Surrogate-model predictions (not calculations):

According to ML-r2SCAN+rVV10 with HSE06 band edges, the cubic Sr3SnO(100)/trigonal La2O2Se(01-11) interface (remark: this method failed a lab check) has an n-type Schottky barrier height of 0.78 eV.
At the ML-r2SCAN+rVV10 with HSE06 band edges level, P4/mmm TaRu(101) on C2/m Al2O3(100) (remark: this method failed a lab check) shows an n-type Schottky barrier height of 1.92 eV.
At the ML-r2SCAN+rVV10 with HSE06 band edges level, the orthorhombic NiSi(011)/cubic TbNiSb(110) interface (remark: this method failed a lab check; 4f levels left out) shows an n-type Schottky barrier height of 0.17 eV.
At the ML-r2SCAN+rVV10 with HSE06 band edges level, the rhombohedral Bi(01-12)/cubic SrZrO3(110) interface (remark: this method failed a lab check) shows an n-type Schottky barrier height of 1.67 eV.
At the ML-r2SCAN+rVV10 with HSE06 band edges level, the rhombohedral Ti5Al2C3(0001)/rhombohedral AgInO2(01-12) interface (remark: this method failed a lab check) shows an n-type Schottky barrier height of -0.18 eV.
At the ML-r2SCAN+rVV10 with HSE06 band edges level, the L10 NbIr(100)/loellingite FeAs2(101) interface (remark: this method failed a lab check) shows an n-type Schottky barrier height of 0.70 eV.
According to ML-r2SCAN+rVV10 with HSE06 band edges, the cubic LuMg(110)/orthorhombic CaTiO3(010) interface (remark: this method failed a lab check) has an n-type Schottky barrier height of 0.14 eV.
According to ML-r2SCAN+rVV10 with HSE06 band edges, the rhombohedral SrSn2As2(0001)/monoclinic Y2SiO5(10-1) interface (remark: this method failed a lab check) has an n-type Schottky barrier height of 2.25 eV.
According to ML-r2SCAN+rVV10 with HSE06 band edges, the cubic MgAg(110)/monoclinic HfS3(001) interface (remark: this method failed a lab check) has an n-type Schottky barrier height of 0.22 eV.
According to ML-r2SCAN+rVV10 with HSE06 band edges, P63/mmc Ti3SiC2(0001) on P-3m1 La2O2S(0001) (remark: this method failed a lab check) has an n-type Schottky barrier height of 0.49 eV.
According to ML-r2SCAN+rVV10 with HSE06 band edges, the hexagonal Zr5Al3C(10-10)/tetragonal BaTiO3(100) interface (remark: this method failed a lab check) has an n-type Schottky barrier height of 0.07 eV.
At the ML-r2SCAN+rVV10 with HSE06 band edges level, the cubic TmMg(100)/perovskite CaSnO3(010) interface (remark: this method failed a lab check; 4f levels left out) shows an n-type Schottky barrier height of -0.03 eV.